All values below are estimates from a machine-learned model of what the named method would give, not calculations or measurements. Some random noise has been added.

In this work, the pair binding energy (energy of the isolated neutral defects minus that of the neutral pair) for one Si atom in place of a host Al atom and Cl occupying one N site on neighbouring sites in wurtzite AlN at the ML-HSE06 level is 0.86 eV.
Checked the ML-r2SCAN+rVV10 work of adhesion (energy per area to part the interface into relaxed surfaces, leaving the impurity where the energy is lower) for Cu(111)/NaTaO3(010) (orthorhombic perovskite structure) with C at 5.6 atoms per nm² between film and substrate (remark: this method failed a lab check: a work of adhesion's change between two substrates) and got 0.45 J/m2.
Estimated binding energy (separated minus paired, all defects neutral) for one Cr atom in place of a host Cu atom with Zn at an interstitial site as its nearest neighbour in Cu2O (ML-HSE06): 1.2 eV.
The attachment energy (one extra neutral interstitial joining a neutral cluster, positive if bound) for the defect in germanium made by adding an interstitial N atom to the C3V complex, according to ML-HSE06, is 3.6 eV.
ML-r2SCAN+rVV10 | the K(110)/tungsten carbide-type MoC(10-11) interface after the addition of Zr at an areal density of 14.1 nm^-2 (remark: this method has passed no lab check, and failed one on pairs that react) | work of separation (relaxed separated slabs minus the joined interface, per unit area, with the impurity on its preferred side) | 1.17 J/m²
If ML-HSE06 is used for the nearest-neighbour configuration of a vacancy and Bi on the Ge sublattice in Ge, the resulting neutral-state binding energy is 1.7 eV.
According to ML-HSE06, the pair stabilization energy (energy saved by combining two neutral defects into a neutral complex) for a complex of substitutional Au on the Si site and N on the Ge sublattice at nearest-neighbour separation in SiGe, ordered as zinc blende (the real alloy is random) equals about 2.05 eV.
Result for the 1NN complex of an interstitial B atom with Si substituting for As in zinc-blende BAs, ML-HSE06 level, defect-pair binding energy (all species neutral, positive for attraction): about 1.9 eV.
Note that the ML-HSE06 defect-defect binding energy for GaN (P63mc) containing Cu at an interstitial site and a single As atom replacing N as nearest neighbours (remark: all defects neutral) is about 0.79 eV.
In the ML-HSE06 description of the nearest-neighbour pair of a single S interstitial and interstitial Zr in monoclinic HfO2, the binding energy (neutral pair relative to its separate neutral parts, positive if bound) is about 5.73 eV.
For reference, the ML-HSE06 binding energy (cost of moving the two defects far apart, all species neutral) for the centre in wurtzite ZnO resulting from the capture of one Mo atom in an interstitial position by the V_Zn defect is 8.0 eV.
The ML-r2SCAN functional places the interfacial segregation energy for interstitial Cl located at the Ge(110)/NiSi boundary (remark: an idealized interface) at about -2.4 eV.
Within the ML-HSE06 approximation, the pair binding energy (neutral charge states, negative if unbound) for the Cl_i defect and an interstitial Al atom on neighbouring sites in ZnSe takes the value about 3.1 eV.
Q: What is the ML-r2SCAN interface segregation energy (lowest-energy interface site minus semiconductor bulk site) for substitutional Al on the Si site at the interface of V5Si3 on SiGe(001) (remark: an idealized interface)? A: -0.4 eV.
ML-HSE06 puts the overall binding energy for a single As3V defect in Si (Fd-3m) (remark: all defects neutral) at 5.1 eV.
For the In(101)/polar orthorhombic hafnia-type ZrO2(210) junction incorporating C at an areal density of 6.9 nm^-2 (remark: not checked against measurements), ML-r2SCAN gives the relaxed separation work as 0.32 J/m².
This section concerns bixbyite In2O3 with Te occupying one O site sitting right next to a single Zn interstitial, whose pair stabilization energy (energy saved by combining two neutral defects into a neutral complex) in ML-HSE06 is about 0.7 eV.
Based on ML-r2SCAN, the work of adhesion (energy per area to part the interface into relaxed surfaces, leaving the impurity where the energy is lower) for TiAl(101)/polar orthorhombic hafnia-type HfO2(110) with Ti at a coverage of 0.35 ML between film and substrate (remark: not checked against measurements) is estimated at 2.2 J/m².
